Learned estimates of DFT results for possibly hypothetical materials (not simulated directly)

We ran ML-r²SCAN on RbLi2PbF5 (P4/mmm) and found that its conduction-band effective mass is 0.9 mₑ.
We ran ML-r2SCAN+rVV10 on C$_6$H$_{16}$Cl$_2$N$_2$Pd (Cc) and found that its conduction-band effective mass is 7 mₑ.
We ran ML-r²SCAN on GdSeO$_3$F (P-1) and found that its conduction-band effective mass is 6 mₑ.
We ran ML-r²SCAN on RbLiHgF6 (P312) and found that its conduction-band effective mass is 18 mₑ.
We ran ML-r²SCAN on Mo$_3$Gd$_2$Ba$_6$O$_{18}$ (R-3) and found that its conduction-band effective mass is 1.6 mₑ.
When NbTaAg$_2$O$_6$ (R3m) is calculated with ML-r²SCAN, the conduction-band effective mass is 0.7 mₑ.
When Lu$_6$Si$_2$Ge$_2$O$_{17}$ (Cmc2$_1$) is calculated with ML-r²SCAN, the conduction-band effective mass is 0.5 mₑ.
We ran ML-r2SCAN+rVV10 on Rb2KHg2F7 (I4/mmm) and found that its conduction-band effective mass is 0.5 mₑ.
When YZnKCl$_6$ (P-31c) is calculated with ML-r2SCAN+rVV10, the conduction-band effective mass is 1.4 mₑ.
We ran ML-r2SCAN+U on spiroffite (Mn$_2$Te$_3$O$_8$) and found that its conduction-band effective mass is 1.8 mₑ.
When (N2H5)2(C6O4Cl2) (P21/c) is calculated with ML-r2SCAN+rVV10, the conduction-band effective mass is 4 mₑ.
When rubidium hydrogen sulfate (RbHSO$_4$) (P2$_1$/m) is calculated with ML-r²SCAN, the conduction-band effective mass is 0.5 mₑ.
We ran ML-r²SCAN on IrNbCa$_6$O$_{12}$ (P2$_1$/c) and found that its conduction-band effective mass is 11 mₑ.
When Sr2SnS4 (P21/m) is calculated with ML-r2SCAN+rVV10, the conduction-band effective mass is 0.6 mₑ.
We ran ML-r²SCAN on AlAs$_3$O$_9$ (C2/c) and found that its conduction-band effective mass is 0.5 mₑ.
When AgZnInTe3 (C2221) is calculated with ML-r2SCAN+rVV10, without spin-orbit coupling, over all directions, the conduction-band effective mass is 0.09 mₑ.
We ran ML-r²SCAN on GdB$_2$O$_5$H (P2$_1$) and found that its conduction-band effective mass is 25 mₑ.
When NpNa$_7$Sb$_2$S$_5$O$_4$ (C2/c) is calculated with ML-r2SCAN+rVV10, the conduction-band effective mass is 8 mₑ.
When NH$_4$LiSO$_4$·2H$_2$O (P2$_1$2$_1$2$_1$) is calculated with ML-r2SCAN+rVV10, the conduction-band effective mass is 0.6 mₑ.
We ran ML-r²SCAN on SnMg$_2$GeAs$_4$ (I-4) and found that its conduction-band effective mass is 0.11 mₑ.
We ran ML-r2SCAN+rVV10 on lead bismuth oxybromide (PbBiO$_2$Br) (Cmcm) and found that its conduction-band effective mass is 0.4 mₑ.
We ran ML-r²SCAN on KZnF6 (C2/m) and found that its conduction-band effective mass is 4 mₑ.
When Zn$_2$CdI$_6$ (Fdd2) is calculated with ML-r2SCAN+rVV10, the conduction-band effective mass is 0.5 mₑ.
We ran ML-r2SCAN+rVV10 on GaIn$_7$Sr$_6$As$_9$P$_5$ (P-1) and found that its conduction-band effective mass is 0.3 mₑ.